Machine-learned estimates follow: all values approximate what the named method would give, and none is a calculation or measurement. Some random noise has been added.

ML-r2SCAN+rVV10 work of separation for the Sn(100)-on-rock salt-type TaN(001) interface carrying 8.3 atoms of Cr per square nanometre (remark: this method has passed no lab check, and failed one on pairs that react): about 4.03 J/m2.
What does ML-r2SCAN give for the interfacial segregation energy of IrSn (relaxed from COD 1522618) on Ge(001) with a single B interstitial at the interface (remark: an idealized interface)? -2.5 eV.
Density functional theory with ML-r2SCAN puts the interfacial segregation energy for a substitutional Be atom where IrSi meets SiGe(110) (remark: an idealized interface) at -1.2 eV.
For a system consisting of the Pd_i defect directly beside interstitial Ni in zinc-blende CdTe, the ML-HSE06 binding energy (separated minus paired, all defects neutral) is 1.1 eV.
